Surrogate-model predictions

{"compound": "KCl(100) with a MoSi2(001) overlayer", "method": "ML-r2SCAN+rVV10", "remark": "this method failed a lab check: work of separation", "work of separation W_sep [J/m²]": 0.31}